Estimates for ideal, clean interfaces

With ML-estimated r²SCAN+rVV10, we obtain for Fm-3m Ir(100) on P63mc CdS(11-20) (remark: this method failed a lab check: work of separation) a work of separation (WoS) of 2.08 J/m2. With ML-estimated r²SCAN+rVV10, we obtain for orthorhombic Pd$_3$S (001)/cubic AgBr (111) (remark: this method failed a lab check: work of separation) a work of separation (WoS) of 1.37 J/m2. Calculations on tetragonal XeIF$_7$ (001)/orthorhombic Na$_2$S$_5$ (011) with ML-estimated r²SCAN+rVV10 yield a work of separation (WoS) of 0.39 J/m2. With ML-estimated r²SCAN+rVV10, we obtain for Im-3m Ta(110) on Fm-3m ZrO2(111) (remark: this method failed a lab check: work of separation) a work of separation (WoS) of 2.21 J/m2. Calculations on Fd-3m ScNi2(111) on Pm-3m PrMg(111) with ML-estimated r²SCAN+rVV10 yield a work of separation (WoS) of 2.79 J/m2. With ML-estimated r²SCAN+rVV10, we obtain for cubic PtIn$_2$ (110)/cubic K$_2$S (110) (remark: this method failed a lab check: work of separation) a work of separation (WoS) of 0.7 J/m2. With ML-estimated r²SCAN+rVV10, we obtain for tetragonal In (001)/cubic HfMo$_2$ (100) a work of separation (WoS) of 3.13 J/m2. With ML-estimated r²SCAN+rVV10, we obtain for monoclinic HfTe$_3$ (001)/cubic RbCaF$_3$ (100) (remark: this method failed a lab check: work of separation) a work of separation (WoS) of 0.25 J/m2. Calculations on CuPd(110) on LaPO4(010) (monazite structure) with ML-estimated r²SCAN+rVV10 (remark: this method failed a lab check: a work of adhesion's change between two substrates) yield an interfacial cleavage energy of 0.74 J/m2. With ML-estimated r²SCAN+rVV10, we obtain for cubic ScAl$_3$ (111)/cubic PtSn$_2$ (111) a work of separation (WoS) of 1.5 J/m2. With ML-estimated r²SCAN+rVV10, we obtain for the Ga (010)/rock salt-type MgO (001) interface (remark: this method failed a lab check: a work of adhesion's change between two substrates) an interfacial cleavage energy of 0.42 J/m2. With ML-estimated r²SCAN+rVV10, we obtain for the Tl (0001)/B-type pentoxide-type Ta$_2$O$_5$ (111) interface (remark: this method failed a lab check: a work of adhesion's change between two substrates) an interfacial cleavage energy of 0.48 J/m2. With ML-estimated r²SCAN+rVV10, we obtain for hexagonal ScTe (10$\bar{1}$0)/orthorhombic CaAg (010) a work of separation (WoS) of 0.65 J/m2. With ML-estimated r²SCAN+rVV10, we obtain for I4/mmm TaNi2(001) on Pm-3n Mo3Ge(100) a work of separation (WoS) of 4.74 J/m2. Calculations on cubic ScRh$_3$ (111)/cubic YPt$_2$ (111) with ML-estimated r²SCAN+rVV10 yield a work of separation (WoS) of 3.93 J/m2. Calculations on tetragonal AgLaOS (102)/cubic NaCl (100) with ML-estimated r²SCAN+rVV10 yield a work of separation (WoS) of 0.69 J/m2.